These calculated values have been blurred a little, so none is exact

monoclinic HZO (HfZrO4) (space group #7), H_{i}-Al_{Zr}, ordered arrangement of the alloy atoms by approximate HSE06 hybrid DFT -> (0/−2) transition level below the conduction band 0.76 eV
monoclinic gallium oxide, In_{Ga}-C_{O} by approximate HSE06 hybrid DFT -> (−1/−2) double acceptor level below the conduction band 0.08 eV
monoclinic hafnium oxide (space group #14), Sr_{Hf}-F_{O} by approximate HSE06 hybrid DFT (remark: the host may rearrange around F_O–Sr_Hf(+2); a lower state of F_O–Sr_Hf(+2) may be missing; the host may rearrange around F_O–Sr_Hf(+1)) -> (+2/+1) double donor level below the conduction band 5.35 eV
monoclinic IGZO (InGaZnO4) (space group #10), N_{O} defect, ordered arrangement of the alloy atoms by approximate HSE06 hybrid DFT (remark: N_O(+5) may not be converged; N_O(+4) may not be converged) -> (+5/+4) transition level below the conduction band 2.53 eV